# Neural-network predictions for known or invented materials (not first-principles results)

With ML-r2SCAN+rVV10, we obtain for the (213̄0) surface plane of dysprosium bromide [P6₃/m] (from the bulk band edges) (remark: 4f levels left out) an ionization energy of 7.47 eV. Calculations on cadmium germanium arsenide [P4̄m2] with ML-r2SCAN+rVV10 yield a shear modulus of 26.7 GPa. With ML-r²SCAN, we obtain for Y₂Ni₃Zn [P1̄] a heat of formation of -0.38 eV/atom. Calculations on a Pt₇Cu/Ga₂AsSb (001) Schottky junction with ML-r²SCAN yield a specific interfacial energy of -0.62 J m⁻².